Estimates from a network trained on simulations for known or invented materials (not calculations):

With ML-r2SCAN, we obtain for the (110) HoFe2Si2 surface (#139) a mean in-plane tensile surface stress of 0.56 N/m.
Calculations on the (20-21) MnAuZn surface (#189) with ML-r2SCAN yield a mean in-plane tensile surface stress of 1.38 N/m.
With ML-r2SCAN, we obtain for the (011) Ca3(AsO4)2 surface (#14) a mean in-plane tensile surface stress of 0.35 N/m.
With ML-r²SCAN+rVV10, we obtain for the (101) MgSb2F12 surface (#2) a mean in-plane tensile surface stress of 0.10 N/m.